Compound	Space group	System	Theory	Result
Sc2Te (001) surface	C2/m	-	ML-DFT (r2SCAN)	DFT-r2SCAN CO adsorption energy -2.64 eV
U3ZrZn5 (10-10) surface	P6_3/mcm	-	ML-RPBE	RPBE adsorption energy of CH3 0.32 eV
Lu2(GeO3)3 (100) surface	Pnma	-	an ML model of the study of adsorption in HSE06+D4 (starting from r²SCAN's structures)	HSE06-D4 Ead of S 0.92 eV
ZnSc4N3 (10-10) surface	P6_3/mmc	-	ML-DFT (r2SCAN)	r²SCAN ΔE_ads(N) -1.88 eV
Zr3CdN	Pm-3m	(210) surface	an ML model of the study of adsorption in HSE06+D4 (starting from r²SCAN's structures)	HSE06-D4 Ead of S -3.85 eV
Hf2Sn2O (100) surface	P4/mmm	-	ML-RPBE	DFT (RPBE) adsorption energy for N* -1.38 eV
Mn3Y2Si (10-12) surface	P-3m1	-	an ML model of the study of adsorption in HSE06+D4 (starting from r²SCAN+rVV10's structures)	HSE06-D4 Ead of O -2.88 eV
La5Ga3 (112) surface	I4/mcm	-	an ML model of the study of adsorption in HSE06+D4 (starting from r²SCAN's structures)	HSE06-D4 adsorption energy of CO -2.73 eV
TiAl3Cr2W6 (101) surface	Pm	-	ML-RPBE	DFT (RPBE) adsorption energy for N* -1.90 eV
Mn2CoAs3 (01-12) surface	P-3m1	-	ML-RPBE	DFT (RPBE) adsorption energy for S* -0.55 eV
ordered CoGe0.75Si0.25 (221) surface	Cmm2	-	ML-DFT (r2SCAN)	DFT-r2SCAN H2O adsorption energy -0.59 eV
Ni20Sn3Rh6	Fm-3m	(111) surface	ML-DFT (r2SCAN)	r²SCAN ΔE_ads(N) -0.34 eV
PaV3Te3As (01-12) surface	P-3m1	-	ML-DFT (r2SCAN)	DFT-r2SCAN NH3 adsorption energy -1.15 eV
tristrontium tungstate (Sr3WO6)	R-3	(21-34)-oriented surface	ML-DFT (r2SCAN)	r²SCAN ΔE_ads(H) -0.13 eV
Pt2GeNpSe2 (001) surface	P2_1	-	ML-RPBE	DFT (RPBE) adsorption energy for H* 0.05 eV
MgScN (11-20) surface	P3m1	-	ML-DFT (r2SCAN)	r²SCAN ΔE_ads(F) -3.17 eV
CuAsS (100) surface	Pnma	-	ML-DFT (r2SCAN)	r²SCAN ΔE_ads(H) 0.38 eV
Li2YRhTi2O8 (110) surface	P-1	-	an ML model of the study of adsorption in HSE06 (starting from r²SCAN's structures)	OH adsorption energy (HSE06) 0.37 eV
RbRu2S2 (100) surface	I4/mmm	-	ML-RPBE	DFT (RPBE) adsorption energy for H* -0.28 eV
Zn3Mn3Si2	R3m	(01-18) surface	an ML model of the study of adsorption in HSE06+D4 (starting from r²SCAN's structures)	HSE06-D4 Ead of H -0.56 eV
Cr5N4 (310) surface	I4/m	-	an ML model of the study of adsorption in HSE06+D4 (starting from r²SCAN's structures)	HSE06-D4 Ead of H -0.56 eV
Ac3Mg2Au3Al	Amm2	(001) surface	an ML model of the study of adsorption in HSE06 (starting from r²SCAN+rVV10's structures)	CO adsorption energy (HSE06) -1.32 eV
scandium metaphosphate (ScP3O9)	C2/c	(100)-oriented surface	an ML model of the study of adsorption in HSE06+D4 (starting from r²SCAN's structures)	HSE06-D4 Ead of F 1.34 eV
Sc8CP3S3 (01-12) surface	R-3m	-	ML-DFT (r2SCAN)	DFT-r2SCAN H2O adsorption energy -1.02 eV